* Ni₅Ga₃ contact to aluminum antimonide (110): ML-r²SCAN interface energy E_int 0.8 J m⁻²
* In0.625Ga0.375As0.5625Sb0.4375/Zn0.5Cd0.5Se0.25Te0.75 on GaSb(110): ML-HSE06 with spin–orbit coupling (remark: this method failed a lab check) valence band discontinuity ΔE_v (positive if higher in In₀.₆₂₅Ga₀.₃₇₅As₀.₅₆₂₅Sb₀.₄₃₇₅) 0.5 eV
* Ni4Rh7Ir (P-1): ML-r²SCAN estimated electronic band gap 0.0 eV
* Au₂Ga contact to In₂AsP(110): ML-r2SCAN with HSE06 band edges (remark: this method failed a lab check) Schottky barrier Φ_n 0.1 eV
* cubic Li₂PdF₆ (Fm3̄m): ML-HSE ion-clamped dielectric constant 2.5
* orthorhombic BeGa₂Pd₃W₃O₁₀ (Imm2): ML-r2SCAN+U shear elastic modulus 76 GPa
* orthorhombic CaCd₂Se₂S (Cmc2₁), (100) surface plane: ML-r²SCAN E_surf 0.3 J m⁻²
* monoclinic Sr₄Ru₂TeO₁₂ (C2/m): ML-HSE estimated electronic band gap 1.8 eV
* tetragonal zinc bromide (P4₂/nmc): ML-HSE estimated electronic band gap 4.2 eV
* monoclinic RbCrGeSe₃ (P2₁/m): ML-r2SCAN+rVV10 shear elastic modulus 21 GPa
* orthorhombic PoTeSe (P2₁2₁2₁): ML-r²SCAN m_h 0.5 m₀
* molybdenum(100)/1L bismuth selenide: ML-r2SCAN+rVV10 with HSE06 band edges (remark: this method failed a lab check) Schottky barrier Φ_n -0.5 eV
* MoNi4 on InP(001): ML-r²SCAN interface energy E_int 0.0 J m⁻²
* P3̄1m barium antimonate (112̄0) on a Pmn2₁ Te₂SO₇(110) substrate: ML-r2SCAN+rVV10 (remark: this method failed a lab check) separation work 0.9 J m⁻²
* R3̄m Sb₂Te₂Se(0001) on a P4mm barium titanate (100) substrate: ML-r2SCAN+rVV10 (remark: this method failed a lab check) separation work 0.4 J m⁻²
* monoclinic Si₂Sb₂H₇ (P2₁/c): ML-DD-RSH-CAM with spin-orbit coupling estimated electronic band gap 3.3 eV